Machine-learning estimates for real and hypothetical materials (not simulated directly):

Calculations on the In₀.₃₇₅Al₀.₆₂₅As₀.₆₂₅P₀.₃₇₅/GaAs heterojunction on GaP(001) with ML-HSE06 + SOC (remark: this method failed a lab check) yield a conduction band step from the first layer to the second layer of 0.37 eV.
Calculations on the ZnSe/AlₓGa₁₋ₓAs (x = 0.5625) heterojunction on Al₀.₇₅Ga₀.₂₅As(001) with ML-HSE06 + SOC (remark: this method failed a lab check) yield a conduction band step from the first layer to the second layer of 0.35 eV.
Calculations on InAs0.3125P0.6875/Al0.75Ga0.25As0.5625P0.4375 on AlAs(001) with ML-HSE06 + SOC (remark: this method failed a lab check) yield a conduction band step from the first layer to the second layer of 0.37 eV.
Calculations on GaP/Si0.8125Ge0.1875 on GaP(110) with ML-HSE06 + SOC (remark: this method failed a lab check) yield a conduction band step from the first layer to the second layer of -0.54 eV.
With ML-HSE06 + SOC, we obtain for the AlₓGa₁₋ₓAs (x = 0.25)/In₀.₈₁₂₅Ga₀.₁₈₇₅As₀.₇₅P₀.₂₅ heterojunction on GaAs(001) (remark: this method failed a lab check) a conduction band step from the first layer to the second layer of -0.62 eV.
Calculations on the In₀.₈₇₅Al₀.₁₂₅As₀.₆₈₇₅P₀.₃₁₂₅/In₀.₂₅Ga₀.₇₅As₀.₅Sb₀.₅ heterojunction on In₀.₂₅Al₀.₇₅As(001) with ML-HSE06 + SOC (remark: this method failed a lab check) yield a conduction band step from the first layer to the second layer of 0.27 eV.
Calculations on the Ge/ZnₓCd₁₋ₓS (x = 0.625) heterojunction on Zn₀.₃₁₂₅Mg₀.₆₈₇₅S(001) with ML-HSE06 + SOC (remark: this method failed a lab check) yield a conduction band step from the first layer to the second layer of -0.15 eV.
With ML-HSE06 + SOC, we obtain for the AlSb/In₀.₃₇₅Al₀.₆₂₅As₀.₇₅Sb₀.₂₅ heterojunction on GaAs(110) (remark: this method failed a lab check) a conduction band step from the first layer to the second layer of 0.22 eV.
Calculations on the In₀.₀₆₂₅Al₀.₆₈₇₅Ga₀.₂₅N/InₓAl₁₋ₓN (x = 0.375) heterojunction on GaN(0001) with ML-HSE06 + SOC (remark: this method failed a lab check) yield a conduction band step from the first layer to the second layer of -1.02 eV.
Calculations on In0.8125Al0.1875As0.1875P0.8125/Hg0.5625Zn0.125Mg0.3125S0.875Se0.125 on GaAs(001) with ML-HSE06 + SOC (remark: this method failed a lab check) yield a conduction band step from the first layer to the second layer of -0.80 eV.
Calculations on the CdₓMg₁₋ₓSe (x = 0.8125)/InₓAl₁₋ₓAs (x = 0.8125) heterojunction on GaSb(110) with ML-HSE06 + SOC (remark: this method failed a lab check) yield a conduction band step from the first layer to the second layer of -0.27 eV.
Calculations on the InₓAl₁₋ₓN (x = 0.3125)/InₓAl₁₋ₓN (x = 0.25) heterojunction on Al₀.₂₅Ga₀.₇₅N(0001) with ML-HSE06 + SOC (remark: this method failed a lab check) yield a conduction band step from the first layer to the second layer of 0.29 eV.
With ML-HSE06 + SOC, we obtain for the Si₁₋ₓGeₓ (x = 0.5625)/Si₀.₁₂₅Ge₀.₈₄₃₇₅Sn₀.₀₃₁₂₅ heterojunction on Si(110) (remark: this method failed a lab check) a conduction band step from the first layer to the second layer of -0.06 eV.
With ML-HSE06 + SOC, we obtain for the Si₁₋ₓGeₓ (x = 0.25)/Si₁₋ₓGeₓ (x = 0.40625) heterojunction on GaSb(001) (remark: this method failed a lab check) a conduction band step from the first layer to the second layer of 0.10 eV.
With ML-HSE06 + SOC, we obtain for the GaAs₁₋ₓSbₓ (x = 0.5625)/AlAs₁₋ₓPₓ (x = 0.6875) heterojunction on GaAs₀.₈₁₂₅Sb₀.₁₈₇₅(001) (remark: this method failed a lab check) a conduction band step from the first layer to the second layer of -0.38 eV.
Calculations on the MgS/Al₀.₂₅Ga₀.₇₅As₀.₉₃₇₅Sb₀.₀₆₂₅ heterojunction on In₀.₂₅Al₀.₇₅As(001) with ML-HSE06 + SOC (remark: this method failed a lab check) yield a conduction band step from the first layer to the second layer of -0.46 eV.